A fitted model's guesses for possibly hypothetical materials (not first-principles results).

Y0.5Bi0.5InO3/PbTiO3, coherently strained to (001)-oriented KTaO3 / an ML model of a dielectric-dependent hybrid + SOC (remark: this method failed a lab check) / electron barrier from the first layer into the second -1.59 eV
La(SeO3)Cl (101) (space group #62), from the bulk band edges / ML-r2SCAN / ionization potential 7.54 eV
LiScRuTe (space group #216), temperature: 300 / ML-r2SCAN / mean lattice thermal conductivity with one isotope of each element at 300 K by the Boltzmann equation in r2SCAN 6.9 W/(m K)
LaCu2InO5 (101) (space group #11), from the bulk band edges / ML-r2SCAN / ionization potential 4.93 eV
Eu2ZnP2 (space group #36), neutral Zn vacancy, under zinc-rich conditions / ML-r2SCAN / formation energy 1.02 eV
NbPd3 (space group #187), neutral Nb vacancy, under niobium-rich conditions / ML-r2SCAN / formation energy 2.07 eV
Y2Ti6V9Fe5Os2 (space group C2/m), (001) surface / ML-r2SCAN / adsorption energy of NH3 by r2SCAN -1.21 eV
KTaO3/Ba0.5Pb0.5TiO3 on BaTiO3(001) / an ML model of a dielectric-dependent hybrid + SOC (remark: this method failed a lab check) / electron barrier from the first layer into the second -0.24 eV
Li2SrBa2Ge2Te4Se2 (space group #166) / ML-r2SCAN+rVV10 / static dielectric constant 46.4
CrRuB6 (space group Imm2), (011) surface / ML-r2SCAN / surface energy 2.58 J/m2
P6/mmm VB2(10-12) on Fm-3m MgO(100), fit 2 / ML-r2SCAN+rVV10 with HSE06 band edges (remark: this method failed a lab check) / electron barrier 2.65 eV
Li3BS3 (lithium orthothioborate) (space group #62), Br at the S position / ML-HSE06 (remark: further charges may be stable) / transition level above valence band (0/-1) 3.34 eV
a-SiO2/a-HfO2 heterostructure with a ternary oxide interlayer of 50 cation% V and 50 cation% Li / ML-r2SCAN (remark: a learned potential made the glass; this method failed a lab check; the HfO2 is largely crystalline) / threshold shift -0.703 V
Ta5Ti3Si3Ge (111) (space group #65) / an ML model of the study of adsorption in HSE06 (starting from r2SCAN's structures) / adsorption energy of H by HSE06 -1.26 eV
LiMoO2 (space group #12) / ML-PBEsol+U / electronic permittivity 5.61
SrZnTi2O6 (space group #15) / ML-r2SCAN / bulk modulus 74 GPa
Fm-3m CaF2(110) on Pm-3m CsPbCl3(100) / ML-r2SCAN+rVV10 with HSE06 band edges / valence offset (film less substrate) -4.84 eV
Cs2NbWCl2O5F3 (space group #31) / ML-G0W0 with spin-orbit coupling / estimated band gap 5.62 eV
C6H8MnCl2N2 (space group P21/m), neutral Cl vacancy, Cl-rich / ML-r2SCAN+rVV10 / formation energy 3.74 eV
Bi8Se9 (space group #166) / ML-HSE06 / estimated band gap 0.00 eV
In0.6875Ga0.3125As/AlAs0.6875Sb0.3125 on Al0.75Ga0.25As(001) / ML-HSE06 + SOC (remark: this method failed a lab check) / hole barrier from the first layer into the second 0.19 eV
glassy W–Ta–Ti–N (45 at.% W, 41 at.% Ta, 7 at.% Ti and 7 at.% N) / ML-r2SCAN (remark: a learned potential made the glass) / density 15.98 g/cm³
PtAg4Zn5 (space group #123) / ML-r2SCAN / plasma frequency 8.05 eV
TiNiGa on Ge(001) / ML-r2SCAN with HSE06 band edges (remark: this method failed a lab check) / electron barrier 0.46 eV